Estimates for ideal, clean interfaces

In(110)/MgSiN2(100) interface by ML-r2SCAN+rVV10 (remark: this method failed a lab check: work of separation) → work of separation (WoS) 1.14 J/m^2
TaO2(110)/YPo(100) interface by ML-r2SCAN+rVV10 → work of separation (WoS) 1.07 J/m^2